Approximate values from a learned model for possibly hypothetical materials (not first-principles results).

With ML-r2SCAN+rVV10, we obtain for rhombohedral KLaO2(0001) deposited on monoclinic Zn2V2O7(110) (remark: this method failed a lab check) a W_sep of 0.44 J m-2. With ML-r2SCAN+U and HSE06, we obtain for NiO6WZn2 [#14] a static k value of 26.7. Calculations on a-Cd69Ge17Se14 with ML-r2SCAN with HSE06's shift (remark: a learned potential made the glass; this method failed a lab check) yield a predicted E_Tauc of 1.02 eV. Calculations on tetragonal NbAs(101) on tetragonal CdGeAs2(110) with ML-r2SCAN+rVV10 with HSE06 band edges (remark: this method failed a lab check) yield a Schottky barrier height for electrons of 0.00 eV. Calculations on H4LiN2O6RbTe2 [#2] with ML-HSE06 yield a high-frequency relative permittivity of 2.85. With ML-r2SCAN+rVV10 with HSE06 band edges, we obtain for orthorhombic Ag3PSe4(010) on cubic GaAs(111)A, lattice match 3 a VBO (Ag3PSe4 − GaAs) of -0.49 eV. Calculations on Fm-3m Ag(111) on R-3m MgCN2(01-12) with ML-r2SCAN+rVV10 with HSE06 band edges (remark: this method failed a lab check) yield a Schottky barrier height for electrons of 2.63 eV. Calculations on CuPS4Zn [#82] (temperature: 300) with ML-r²SCAN yield an isotopically pure average lattice thermal conductivity at 300 K (r2SCAN, BTE) of 5.9 W/mK. With ML-HSE06, we obtain for CNa2Ru2Si2 [#12] a predicted energy band gap of 0.00 eV. Calculations on a-Y0.7Sc0.3O1.5 on 4H-SiC with ML-r2SCAN with hybrid band edges (remark: a learned potential made the glass; this method failed a lab check) yield a conduction-band offset ΔEc (Y0.7Sc0.3O1.5 relative to 4H-SiC) of 0.14 eV. Calculations on Nb2PO4 [P-1] with ML-r²SCAN yield a predicted energy band gap of 0.00 eV. With ML-r2SCAN with HSE06's shift, we obtain for amorphous Al38Hf36Sc26 oxide (remark: a learned potential made the glass; this method failed a lab check) a predicted E_Tauc of 5.66 eV.